Surrogate-model predictions

Task: estimate the surrogate HSE06 result for the nearest-neighbour pair of substitutional Zr on the La site and the O monovacancy in rhombohedral LaAlO3 (R-3c).
Answer: binding energy for Zr_La(+1) + v_O(+1) → Zr_La–v_O(+2) 0.08 eV

Task: estimate the estimated HSE06 result for the first-neighbour pair formed by interstitial Cr and P at a site normally held by Hf in o-HfO2 (Pca21).
Answer: binding energy of the neutral pair 1.81 eV

Q: What does ML-predicted HSE06 give for the nearest-neighbour pair of Ge occupying one In site and Ti on the Zn sublattice in InGaZnO4 (P2/m) (an ordered alloy)?
A: The neutral binding energy is -0.5 eV.

Q: What does ML-predicted HSE06 give for F occupying one O site with interstitial F as its nearest neighbour in HfZrO4 (Pc) (an ordered alloy)?
A: The binding energy (attraction positive) for F_O(-1) + F_i(-1) → F_O–F_i(-2) is 0.66 eV.